Output of a DFT surrogate for possibly hypothetical materials (not simulated directly).

- Cs2I6Pt (P-3m1, trigonal): ML-r2SCAN+rVV10 energy offset between the first and second valence bands 0.007 eV
- Ga2Ru5Sc (I4/mmm, tetragonal): ML-r2SCAN interband ε2 at 5 eV 9.4
- TiPdPtNi (I-4m2): ML-r2SCAN energy of the lowest plasmon mode 11.9 eV
- B6Cd3GaO12P (R3m, rhombohedral): ML-r2SCAN shifted to the HSE06 gap estimated absorption onset relative to the band gap 0.164 eV
- LaNi2 (100)/LaSb5O12 (10-14) junction: ML-r2SCAN+rVV10 shortest interfacial contact distance 1.99 Å
- Cs4HgP2Se8 (P-1, triclinic): ML-r2SCAN + spin-orbit coupling linear spin-splitting coefficient for holes 0.0000 eV Å
- MnIr (110)/SnO (001) contact: ML-r2SCAN+rVV10 with HSE06 band edges (remark: this method failed a lab check) hole Schottky barrier 0.39 eV
- CdCo2NiO6 (Pnma, orthorhombic): ML-HSE06 estimated smallest direct band-gap energy Eg,dir 1.99 eV